Calculated results with some random noise added

compound, symmetry, case, functional, remark, result
hexagonal lanthanum oxide, "P-3m1, #164", H_i–V_La pair, approximate DFT-HSE06, -, Eb for Fermi level in the middle of the gap (energy cost of separating the pair) 1.31 eV
BN (boron nitride), "F-43m, #216", H_i–V_N pair, approximate DFT-HSE06, v_N–H_i can rearrange into a lower defect; v_N can rearrange into a lower defect, Eb for V_N^• + H_i′ → (V_N–H_i)^× (energy cost of separating the pair) 4.51 eV